Estimates, from a fitted model

# ML-estimated static dielectric constant; ML-estimated atomic volume [Å³]; ML-estimated highest phonon frequency [cm⁻¹]
Cu3NiRuO6 = 13.5 10.6 680
Na$_3$Sc$_2$Bi$_3$Te$_9$ = 37.8 31 206
Os$_{0.89}$W$_{0.11}$O$_2$ = 18.0 10.9 784
K$_2$Tm$_2$V$_2$O$_9$ = 10.9 15.1 886
F$_2$Sc = 8.1 12.6 450
Ba$_4$Al$_2$O$_7$ = 16.2 16.9 771
Sr3BaNb2O9 = 22.7 15.7 837
BrF = 4.59 22 485
CaV$_7$O$_{12}$ = 21.9 10.1 702
Be$_{0.4}$Mg$_{0.6}$O = 9.2 8.6 826
La$_2$GaCoS$_6$ (P2$_1$/c, #14) = 17.7 21 380
Ba$_5$Ta$_{1.25}$Nb$_{2.75}$O$_{15}$ = 33.8 14.3 866
K$_5$Sn$_{0.92}$Ge$_{0.08}$Sb$_3$ = 11.7 38 205
La$_2$SnPbO$_6$ = 34.4 15.2 651
Co$_{1.87}$Sc$_{1.13}$SbO$_6$ = 14.5 11.0 720
K$_3$HfCr$_3$SnO$_{10}$ = 11.5 13.1 714
Be$_{0.25}$Mg$_{0.75}$O = 9.7 8.8 708
Cs$_3$N = 10.9 44 281
Ba$_{1.8}$Sr$_{0.2}$YbNbCe$_{0.018}$O$_{6.036}$ (Fm$\bar{3}$m, #225) = 35.3 14.7 762
Er$_{0.98}$Ca$_{0.02}$MnO$_3$ (P6$_3$cm, #185) = 16.4 12.3 689
K3ScMn5NbO18 = 12.6 14.9 903
BaCa$_2$O$_7$Si$_2$ = 10.9 13.9 1010
CsTaO$_3$ = 127 17.4 640
Ba$_5$Ta$_2$Sb$_2$O$_{15}$ = 21.1 14.6 829